Estimates, from a fitted model

ML-estimated band-gap energy [electron volts]:
Ge2P2Te2O3: 1.59
CuGa0.76In0.24S2: 2.12
SnSe0.783S0.087O0.1I0.03: 0.94
K0.8Rb0.2DyS2: 3.78
Zn2Si0.8Sn0.2S4: 3.28
EuIn1.92Ga0.08As2: 0.12
Ga0.68Al0.32As0.2Sb0.8: 1.02
Na2In2SnS6: 2.65
HHgC2.4O0.6S3N3: 2.56
Sr3Hg2Sb4P2S16: 2.22
MgSiAg2S4: 3.27
HoMoBrO4: 2.83
TlBr0.9N0.1: 2.39
Na2PtS3: 1.49
AuBiSCl2: 1.82
KYSiS3.88Te0.12: 3.31
HfS1.9Te0.1: 1.47
AsClSe: 2.19
Li0.3Cu1.7ZnSnS4 (space group I-4, tetragonal): 1.50
EuSb1.6As0.4S4: 1.29
MoSi1.97Ge0.03: 0.34
Ga3S4: 2.91
Ge0.04Te0.2Pb0.96Se0.8: 0.24
strontium orthogermanate: 5.08